A fitted model's guesses for materials that may not exist:

Within ML-DFT-r2SCAN, monoclinic PdSnF6 (palladium tin fluoride) (space group Cc) is found to have a phonon free energy at 200 K of 34.1 meV/atom.